Learned estimates of DFT results for materials that may not exist (not first-principles results).

We ran ML-r²SCAN+rVV10 on NbMo2O8 (No. 8) and found that its formation energy is -2.31 eV per atom.
When BaTa2Mn2NO8 (No. 9) is calculated with ML-HSE, the electronic part of the relative permittivity (ε_el) is 5.11.
We ran ML-r²SCAN with HSE06 band edges on Fe3Si on Si(001), with Ca segregation (remark: this method failed a lab check) and found that its electron Schottky barrier is 0.32 eV.
We ran ML-r²SCAN on the Ca6Th2N (100) surface (No. 225) and found that its work function Φ is 2.82 eV.
We ran ML-r²SCAN on Nb4C5 (Pm) and found that its formation energy is -0.40 eV per atom.
We ran ML-HSE06+SOC on the junction between AlN and MgZnO (Mg fraction 0.0625) grown on ZnO(0001) (remark: this method failed a lab check) and found that its VBO (AlN − Mg0.0625Zn0.9375O) is -0.39 eV.
When Ba2GaSi2O7Cl (No. 100) is calculated with ML-HSE, the modulus of elasticity in shear is 43.4 GPa.
When La9TiSi3Te8 (No. 111) is calculated with ML-r²SCAN+rVV10, the formation energy is -1.52 eV per atom.